amorphous Si71La29 oxynitride with 38% N by ML-r2SCAN meta-GGA (remark: a learned potential made the glass) -> predicted band gap including tail states 3.26 eV